Formula	Space group	Functional	Elastic constant C66 [GPa]
Sr3CoAl4O10	Pca21	ML-r²SCAN+U	50.8